{"formula": "HfAl2W5", "sg": "Immm", "xc": "ML-r²SCAN", "incompressibility K [GPa]": 226}